Machine-learning estimates.

When Ir(001) in contact with Si-terminated 312 MAX-type Ti3SiC2(0001) is calculated with ML-r2SCAN+rVV10 (remark: this method failed a lab check), the W_sep is 5.44 J/m2.